compound; symmetry; method; remark; result
InSnTe2Ru; P21; ML-HSE06; -; estimated Eg 0.10 eV
ThAtH11C14O2; P-1; ML-r²SCAN+rVV10; -; effective mass of holes 3.07 m₀
LaS–H-terminated diamond (100) interface; -; ML-r²SCAN with HSE06 band edges; this method failed a lab check; n-type SBH 3.90 eV
C8H12AlNaN8; C2/c; ML-r²SCAN+rVV10; -; estimated Eg 5.45 eV
Mg(0001) on SiC(110) (zinc blende structure); -; ML-r²SCAN+rVV10; this method failed a lab check; ideal work of separation 2.17 J/m2
Pnma GeSe(100) on P21/c TaON(100); -; ML-r²SCAN+rVV10; this method failed a lab check; ideal work of separation 0.47 J/m2
Ca3Zr8Te; I41/acd; ML-r2SCAN; -; formation energy -0.17 eV/atom
Pb (111)/single-layer GaTe; -; ML-r²SCAN+rVV10 with HSE06 band edges; this method failed a lab check; n-type SBH 0.44 eV
Cr2Te10W4Br; P-6m2; ML-r²SCAN+rVV10; -; plasma frequency ωp 0.74 eV
Cu2ZnTe3; Cc; ML-r²SCAN+rVV10; -; shear modulus μ 14.5 GPa
melilite-type Nd2Be2SiO7; -; ML-HSE06; 4f levels left out; estimated Eg 6.65 eV
monolayer MoSSe (S side down) on Ru(10-10); -; ML-r²SCAN+rVV10 with HSE06 band edges; this method failed a lab check; n-type SBH 0.71 eV
bilayer ZrSI; -; ML-r²SCAN+rVV10; this method failed a lab check; W_sep 0.266 J/m2
Ra2U3TaCrO15; P-1; ML-r²SCAN+U; -; effective mass of holes 11.9 m₀
Mo2B–InGaAs2 (110) interface; -; ML-r²SCAN with HSE06 band edges; this method failed a lab check; n-type SBH -0.19 eV
LaZn5–AlSb (001) interface; -; ML-r²SCAN with HSE06 band edges; this method failed a lab check; n-type SBH 0.70 eV